Surrogate-model predictions

Calculations on a film of hexagonal TaB2 (0001) on AlB2-type ThNi2 (10-11) with ML-r2SCAN+rVV10 yield a work of separation of 4.1 J/m².